Estimates for ideal, clean interfaces

Q: What does ML-r²SCAN+rVV10 give for a film of PtCoO₂(112̄0) on ScAl₃(100)?
A: The work of separation W_sep is 3.52 J/m2.

Task: estimate the ML-r²SCAN+rVV10 result for a film of Sm(0001) on PbTi₃O₇(001) (remark: this method failed a lab check: work of separation).
Answer: work of separation W_sep 2.97 J/m2

Q: What does ML-r²SCAN+rVV10 give for a film of Gd₂BiO₂(101) on FePt(001)?
A: The work of separation W_sep is 2.44 J/m2.

Task: estimate the ML-r²SCAN+rVV10 result for a film of Mo₂B(101) on NiSb(101̄0).
Answer: work of separation W_sep 2.77 J/m2

Q: What does ML-r²SCAN+rVV10 give for a film of Ta(100) on monoclinic BiVO₄(010) (remark: this method failed a lab check: work of separation)?
A: The work of separation W_sep is 2.79 J/m2.

Task: estimate the ML-r²SCAN+rVV10 result for a film of Mo₂B(101) on PtGe₂(101).
Answer: work of separation W_sep 3.41 J/m2

Q: What does ML-r²SCAN+rVV10 give for a film of TaB₂(101̄1) on KBrO₃(112̄0) (remark: this method failed a lab check: work of separation)?
A: The work of separation W_sep is 2.68 J/m2.

Q: What does ML-r²SCAN+rVV10 give for a film of TaP(001) on WS₂(0001) (remark: this method failed a lab check: work of separation)?
A: The work of separation W_sep is 1.9 J/m2.

Task: estimate the ML-r²SCAN+rVV10 result for P63/mmc Nb2AlC(0001) on P6/mmm YGa2(11-20).
Answer: work of separation W_sep 3.64 J/m2

Q: What does ML-r²SCAN+rVV10 give for Fm-3m Pt(111) on R-3c Ba3W2O9(11-20) (remark: this method failed a lab check: work of separation)?
A: The work of separation W_sep is 0.83 J/m2.

Q: What does ML-r²SCAN+rVV10 give for a film of AlO₂H(100) on SrTiO₃(100)?
A: The work of separation W_sep is 0.81 J/m2.

Q: What does ML-r²SCAN+rVV10 give for a film of Bi₂TeO₅(100) on HgF₂(100)?
A: The work of separation W_sep is 0.93 J/m2.

Q: What does ML-r²SCAN+rVV10 give for a film of Ti(0001) on CaPtF₆(011̄2) (remark: this method failed a lab check: work of separation)?
A: The work of separation W_sep is 6.72 J/m2.

Q: What does ML-r²SCAN+rVV10 give for a film of TmAu(100) on ErMg(100)?
A: The work of separation W_sep is 2.81 J/m2.

Task: estimate the ML-r²SCAN+rVV10 result for a film of ZrSi(001) on Bi₂Ru₂O₇(110).
Answer: work of separation W_sep 3.84 J/m2

Q: What does ML-r²SCAN+rVV10 give for I-42m Cu2ZnGeS4(001) on F-43m GaP(100)?
A: The work of separation W_sep is 1.93 J/m2.

Q: What does ML-r²SCAN+rVV10 give for a film of Ag(100) on Cr₂AlC(0001)?
A: The work of separation W_sep is 3.02 J/m2.

Task: estimate the ML-r²SCAN+rVV10 result for a film of Al(100) on Zr₃Te(100).
Answer: work of separation W_sep 2.66 J/m2

Task: estimate the ML-r²SCAN+rVV10 result for a film of As₂S₃(010) on MnO₂(100).
Answer: work of separation W_sep 0.54 J/m2

Q: What does ML-r²SCAN+rVV10 give for a film of Hf(101̄0) on AcH₂(111)?
A: The work of separation W_sep is 1.96 J/m2.

Q: What does ML-r²SCAN+rVV10 give for Pm-3m FeNi3(100) on P42/mnm RuO2(100)?
A: The work of separation W_sep is 3.31 J/m2.

Q: What does ML-r²SCAN+rVV10 give for Cu(001) deposited on B-terminated YB₂(0001) (remark: this method has passed no lab check, and failed one on pairs that react)?
A: The work of separation W_sep is 4.48 J/m2.

Q: What does ML-r²SCAN+rVV10 give for a film of BaO₂(001) on BaHI(001)?
A: The work of separation W_sep is 0.21 J/m2.

Task: estimate the ML-r²SCAN+rVV10 result for a film of HoRh(111) on Ni₃Si(110).
Answer: work of separation W_sep 3.89 J/m2

Task: estimate the ML-r²SCAN+rVV10 result for a film of ZrTe₂(0001) on rhombohedral InSe(0001) (remark: this method failed a lab check: work of separation).
Answer: work of separation W_sep 0.28 J/m2

Q: What does ML-r²SCAN+rVV10 give for a film of W₂C(010) on Mo₂B(211)?
A: The work of separation W_sep is 5.33 J/m2.

Task: estimate the ML-r²SCAN+rVV10 result for a film of SrAg₅(0001) on AlGa₃N₄(010) [wurtzite (11-20)] (remark: this method failed a lab check: work of separation).
Answer: work of separation W_sep 1.37 J/m2

Task: estimate the ML-r²SCAN+rVV10 result for Pm-3m VTc(100) on P63/mmc Lu(10-10).
Answer: work of separation W_sep 4.47 J/m2

Task: estimate the ML-r²SCAN+rVV10 result for K(110) on YSi(010) (CrB structure) (remark: this method has passed no lab check, and failed one on pairs that react).
Answer: work of separation W_sep 0.56 J/m2

Task: estimate the ML-r²SCAN+rVV10 result for a film of La₃TaO₇(100) on SmSF(001).
Answer: work of separation W_sep 0.71 J/m2

Q: What does ML-r²SCAN+rVV10 give for a film of Hf₅Te₄(110) on Cs₂HgO₂(110) (remark: this method failed a lab check: work of separation)?
A: The work of separation W_sep is 1.2 J/m2.

Task: estimate the ML-r²SCAN+rVV10 result for a film of SrHg(110) on LiPd(101̄0).
Answer: work of separation W_sep 2.43 J/m2